Formula  Theory  Remark  Result
Cmc21 BaMgF4(010) on I-4 ZnAl2Te4(100)  ML-r²SCAN+rVV10 with HSE06 band edges  -  valence band offset (BaMgF4 relative to ZnAl2Te4) -3.83 eV
KAuO2(010) (Pmmm)/Ag2SiS3(10-1) (P2_1/c) stack  ML-r²SCAN+rVV10 with HSE06 band edges  -  valence band offset (KAuO2 relative to Ag2SiS3) 1.12 eV
Imma Ca3GeO(121) on Fm-3m CsH(100), fit 3  ML-r²SCAN+rVV10 with HSE06 band edges  -  valence band offset (Ca3GeO relative to CsH) 3.40 eV
NaCl(100) (Fm-3m)/Sb2Te3(0001) (R-3m) stack  ML-r²SCAN+rVV10 with HSE06 band edges  -  valence band offset (NaCl relative to Sb2Te3) -2.83 eV
InGaO3(10-12) (P6_3/mmc)/KHoS2(10-14) (R-3m) stack  ML-r²SCAN+rVV10 with HSE06 band edges  4f levels left out  valence band offset (InGaO3 relative to KHoS2) -2.35 eV
BeF2(10-10) (P3_121)/SnO2(100) (P4_2/mnm) stack  ML-r²SCAN+rVV10 with HSE06 band edges  -  valence band offset (BeF2 relative to SnO2) -2.48 eV
P-4m2 InGaAs2(100) [zincblende (110)] on P63/mmc BN(0001)  ML-r²SCAN+rVV10 with HSE06 band edges  -  valence band offset (InGaAs2 relative to BN) 1.87 eV
Pm-3m CsBr(110) on R-3m BaGeF6(10-10)  ML-r²SCAN+rVV10 with HSE06 band edges  -  valence band offset (CsBr relative to BaGeF6) 4.11 eV